Approximate values: calculated results with some random noise added.

With approximate DFT (r2SCAN), the energy barrier for three-dimensional migration for Ar migration by the interstitial mechanism in MgO (Fm-3m, rock-salt, charge 0) is 0.65 eV.
Approximate DFT (r2SCAN) puts the highest saddle-point energy for solute jumps for the Ru–vacancy pair moving on the Ni sublattice in fluorite-type nickel disilicide (Fm-3m) (remark: The final single points moved r2SCAN's barrier by +0.33 eV, so it depends on the k-points, or on which electronic state a run finds; In r2SCAN the search met a form with two or more host atoms on other elements' sites, 2.3 eV under the path's top; The r2SCAN search in 96 sites also met a path whose top is at only about 3.0 eV) at about 3.96 eV.
The approximate DFT (r2SCAN) data give the upper bound for the barrier height of long-range 3-D migration for the Nb–vacancy pair moving on the Ge sublattice in rutile germanium dioxide (P4₂/mnm, charge state -3) as about 3.79 eV.
When Ge on Si's site next to Ti on Si's site in β-Si3N4 (P63/m) is treated with approximate hybrid DFT (HSE06), the metastable (-/2-) thermodynamic transition level below the conduction band edge is 0.67 eV.
The association energy for F_{O}⁺ + N_{O}⁰ ⇌ (F_{O}-N_{O})⁺ (positive = bound) obtained with approximate hybrid DFT (HSE06) for a complex of a substitutional F impurity at the O site and a substitutional N impurity at the O site in bixbyite indium oxide is about -0.2 eV.
Our approximate DFT (r2SCAN) estimate of the E_bind of the vacancy-impurity complex (attractive if > 0) for the Mn–vacancy pair moving on the W sublattice in bcc tungsten (Im-3m) is 0.23 eV.
Note on Co hopping between interstitial positions in monoclinic hafnium oxide (P2₁/c, charge state +2, unpaired electrons: 1) (remark: If the spin changes on the way, to 3 unpaired electrons, the barrier in r2SCAN could be as low as 3.10 eV; If the spin changes on the way, to 3 unpaired electrons, the barrier in HSE06 could be as low as 2.89 eV): energy barrier for migration along [1 0 1] with approximate hybrid DFT (HSE06) is 3.15 eV.
Approximate hybrid DFT (HSE06) puts the (+/0) thermodynamic transition level above the valence band edge for a substitutional B impurity at the Ge site in quartz-type germanium dioxide (remark: the host may rearrange around B_Ge(+1)) at -0.31 eV.
Result for Mg on Si's site next to interstitial F in alpha-quartz SiO2 (P3221) (remark: Mg_Si–F_i(0) can rearrange into a lower defect; Mg_Si–F_i can rearrange into a lower defect; the host may rearrange around Mg_Si(0); F_i can rearrange into a lower defect), approximate hybrid DFT (HSE06) level, association energy for neutral defects (positive = bound): 1.90 eV.
We report the approximate r²SCAN+rVV10 with HSE06 band edges valence band offset E_v(bottom layer) − E_v(top layer) for Bi₂Te₂S/MoSe₂ bilayer (remark: this method failed a lab check: barrier for holes) as about -0.51 eV.
The predicted change in electron Schottky barrier height for sample 16 of silicon contacted by amorphous Ti₀.₅₀Si₀.₅₀ with the Si atom at site 4 of plane 2 (adjacent to 3 Ti and 3 Si) replaced by Sn, using approximate HSE06 with spin–orbit coupling, is about -0.06 eV.
Going by approximate r²SCAN+rVV10 with HSE06 band edges, the conduction band offset E_c(film) − E_c(substrate) for the orthorhombic BaTiO₃ (100)/SnF₃ (100) heterojunction should be 0.3 eV.
In the approximate hybrid DFT (HSE06) description of a complex of a substitutional N impurity at the O site and a substitutional Zn impurity at the Sn site in rutile tin dioxide, the metastable (-/2-) thermodynamic transition level below the conduction band edge is 0.4 eV.
